None of the values below was calculated or measured; each is a machine-learned estimate of what the named method would yield. Some random noise has been added.

For interstitial Na at the interface of Ge(110) with an overlayer of Yb (remark: an idealized interface), ML-r²SCAN gives the dopant segregation energy (positive if the dopant prefers the semiconductor interior to every interface site) as about -2.2 eV.
For the segregation energy of a substitutional Sn atom at the junction of Li (bcc) and Si(001) (remark: an idealized interface), ML-r²SCAN yields -1.2 eV.
Property: best-site segregation energy (interface minus semiconductor interior); system: an interstitial Li atom at the junction of FeGe (FeSi type) and Ge(001) (remark: an idealized interface); ML-r²SCAN value: -0.99 eV.
The short answer is that the ML-r²SCAN dopant segregation energy (best interface site relative to the semiconductor interior, negative if the interface is preferred) for ScNiSi on Si(001) with interstitial Ni at the interface (remark: an idealized interface) is -1.5 eV.
For an extra N atom between lattice sites at the buried interface of Al0.5Ca0.5O0.91N0.23-covered Si3Ge(001) (remark: an idealized interface; a learned potential made the glass), the bulk-to-interface transfer energy (dopant energy at the best interface site minus that in the semiconductor) expected from ML-r²SCAN is -2.3 eV.
The value we adopt for the ML-r²SCAN segregation energy (energy change on moving the dopant from inside the semiconductor to its most stable interface site) of the Mo interstitial at an interface site in the Os/SiGe(001) stack (remark: an idealized interface) is -2.46 eV.
If you need the segregation energy per dopant atom for an interstitial Ni atom at the Si(001) face beneath a layer of Sn (white tin) (remark: an idealized interface), ML-r²SCAN gives -1.13 eV.
At the ML-r²SCAN level, the segregation energy (final minus initial energy as the dopant leaves the semiconductor interior for the best interface site) for the O_i defect where HfRh meets Si(001) (remark: an idealized interface) is 0.0 eV.
[ML-r²SCAN] The segregation energy per atom (most stable interface position minus a position inside the semiconductor) for the W_i defect at the TiAl (L10)/Ge(111) interface (remark: an idealized interface) is -2.7 eV.
